| Crystal | Symmetry | Functional | Theoretical density [g/cm^3] |
|---|---|---|---|
| Ca2PdZn3P4 | P-4m2 | ML-r²SCAN | 4.59 |
| Y4GeSb2C6 | R3m | ML-r2SCAN+rVV10 | 5.65 |